YAg2Si2 (I4/mmm) by ML-r2SCAN → intrinsic resistivity at 300 K 12 μΩ-cm
(0001) hexagonal ScTe surface (#194) by ML-r2SCAN → γ_surf 0.9 J/m2
triclinic Mg2AlZn2InP2Se4 (#2), antisite indium on the zinc sublattice by ML-r2SCAN with HSE06 band edges (remark: further charges may be stable) → (+1/0) charge transition level above the VBM 2.3 eV
(Mg,Mo)Ox-inserted amorphous SiO2/HfO2 (inserted cations: 50% Mg, 50% Mo) by ML-r2SCAN (remark: a learned potential made the glass; this method failed a lab check; the HfO2 is largely crystalline) → threshold-voltage change (ΔVTH) -0.23 V
cubic Hg3ZnS4 (#215), lithium on the zinc site, growth conditions most conducive to defect formation by ML-r2SCAN+rVV10 with HSE06 band edges (remark: further charges may be stable) → ΔHf (EF = E_VBM + Eg/2) 0.3 eV
monoclinic Li2In2SiS6 (#9) by ML-HSE06 → high-frequency relative permittivity 4.6
PtCoO2/AlGaAs2(110) contact by ML-r2SCAN → interface energy E_int -2.9 J/m2
Rh3Si on amorphous HfSiO4 by ML-r2SCAN (remark: a learned potential made the glass) → rigid work of separation 0.9 J/m2